{"formula": "Rb2Ti2O5 (rubidium dititanate)", "sg": "C2/m", "xc": "ML-r²SCAN+U, with HSE06's ε∞", "total (electronic + ionic) dielectric constant": 12.0}
{"formula": "NaEuCr2O8", "sg": "I-4m2", "xc": "ML-r2SCAN", "valence-band hole effective mass [m0]": 10.9}